Machine-learning estimates, not calculations

When I41/amd WB(001) on Fm-3m PtIn2(110) is calculated with ML-r²SCAN+rVV10, the work of separation is 2.5 J/m².
When the Ba₅Sb₄ (100) (Cmce)/LiF (100) (Fm3̄m) interface is calculated with ML-r²SCAN+rVV10, the work of separation is 0.25 J/m².
When Fm-3m VH2(110) on C2/m Ga2O3(100) is calculated with ML-r²SCAN+rVV10 (remark: this method failed a lab check: work of separation), the work of separation is 1.43 J/m².
We ran ML-r²SCAN+rVV10 on the Au (111) (Fm3̄m)/FePt (101) (P4/mmm) interface and found that its work of separation is 2.9 J/m².
When P63/mmc Hf(0001) on P213 PtAl(111) is calculated with ML-r²SCAN+rVV10, the work of separation is 4.46 J/m².
When I4/mmm Na2HgO2(001) on Fm-3m K2SnCl6(100) is calculated with ML-r²SCAN+rVV10, the work of separation is 0.2 J/m².
We ran ML-r²SCAN+rVV10 on the MoGe₂ (001) (Pnma)/ZnTe (110) (F4̄3m) interface (remark: this method failed a lab check: work of separation) and found that its work of separation is 1.55 J/m².
When the Si₃N₄ (101̄0) (P31c)/ThO₂ (110) (Fm3̄m) interface is calculated with ML-r²SCAN+rVV10, the work of separation is 2.24 J/m².
When the Y₂C (101̄4) (R3̄m)/TlInTe₂ (211) (I4/mcm) interface is calculated with ML-r²SCAN+rVV10 (remark: this method failed a lab check: work of separation), the work of separation is 1.67 J/m².
We ran ML-r²SCAN+rVV10 on P4/mmm TaRu(110) on Fm-3m NdTe(100) and found that its work of separation is 2.28 J/m².
We ran ML-r²SCAN+rVV10 on the TmIn₃ (100) (Pm3̄m)/CuRhO₂ (101̄4) (R3̄m) interface (remark: this method failed a lab check: work of separation) and found that its work of separation is 3.28 J/m².
When the Ni₂B (101) (I4/mcm)/ScAlN₂ (010) (Pmc2₁) [wurtzite (10-10)] interface is calculated with ML-r²SCAN+rVV10 (remark: this method failed a lab check: work of separation), the work of separation is 2.71 J/m².
We ran ML-r²SCAN+rVV10 on the Ga (001) (Cmce)/SrPd₅ (112̄1) (P6/mmm) interface and found that its work of separation is 3.07 J/m².
We ran ML-r²SCAN+rVV10 on the LaSn₃ (110) (Pm3̄m)/Mo₂GaC (101̄2) (P6₃/mmc) interface and found that its work of separation is 2.11 J/m².
When the SrN₂O₆ (100) (Pa3̄)/LiOH (001) (P4/nmm) interface is calculated with ML-r²SCAN+rVV10, the work of separation is 0.2 J/m².
We ran ML-r²SCAN+rVV10 on the IrO₂ (110) (P4₂/mnm)/Fe₄N (110) (Pm3̄m) interface and found that its work of separation is 3.96 J/m².
When the Ge (110) (Fd3̄m)/Mg₃NF₃ (100) (Pm3̄m) interface is calculated with ML-r²SCAN+rVV10, the work of separation is 0.57 J/m².
We ran ML-r²SCAN+rVV10 on Hf(0001) on TaC(110) (rock salt structure) (remark: this method has passed no lab check, and failed one on pairs that react) and found that its work of separation is 5.19 J/m².
We ran ML-r²SCAN+rVV10 on I41/a BaWO4(001) on F-43m BeTe(100) and found that its work of separation is 1.21 J/m².
We ran ML-r²SCAN+rVV10 on Rh(001) on TiSi(110) (FeB structure) (remark: this method has passed no lab check, and failed one on pairs that react) and found that its work of separation is 4.77 J/m².
We ran ML-r²SCAN+rVV10 on the SiC (110) (F4̄3m)/RbI (110) (Fm3̄m) interface and found that its work of separation is 0.57 J/m².
We ran ML-r²SCAN+rVV10 on the HfSi₂ (021) (Cmcm)/PdCoO₂ (011̄2) (R3̄m) interface and found that its work of separation is 2.42 J/m².
We ran ML-r²SCAN+rVV10 on the Co (0001) (P6₃/mmc)/Cu₂SnTe₃ (121) (Imm2) interface and found that its work of separation is 1.85 J/m².
When the Mo (110) (Im3̄m)/MgAs₄ (100) (P4₁2₁2) interface is calculated with ML-r²SCAN+rVV10 (remark: this method failed a lab check: work of separation), the work of separation is 2.75 J/m².
We ran ML-r²SCAN+rVV10 on P63/mmc Hf2S(10-10) on I-4 Ti3Ge(101) and found that its work of separation is 3.17 J/m².
We ran ML-r²SCAN+rVV10 on the Rh (100) (Fm3̄m)/Be (101̄1) (P6₃/mmc) interface and found that its work of separation is 5.37 J/m².
When Fm-3m BaTe(100) on F-43m BeSe(110) is calculated with ML-r²SCAN+rVV10, the work of separation is 0.32 J/m².
We ran ML-r²SCAN+rVV10 on the TbMg (110) (Pm3̄m)/NbAu₂ (101̄0) (P6/mmm) interface and found that its work of separation is 3.2 J/m².
When Nb (110)/GeO₂ (110) (rutile structure) is calculated with ML-r²SCAN+rVV10 (remark: this method failed a lab check: a work of adhesion's change between two substrates), the work of separation is 2.41 J/m².
We ran ML-r²SCAN+rVV10 on the ThTe (110) (Pm3̄m)/CdP₂ (100) (Pna2₁) interface (remark: this method failed a lab check: work of separation) and found that its work of separation is 1.17 J/m².
We ran ML-r²SCAN+rVV10 on the ZrNi₃ (101̄0) (P6₃/mmc)/TbHg (110) (Pm3̄m) interface and found that its work of separation is 3.21 J/m².
We ran ML-r²SCAN+rVV10 on the Co (100) (Fm3̄m)/Cu₆Sn₅ (100) (C2/c) interface and found that its work of separation is 2.85 J/m².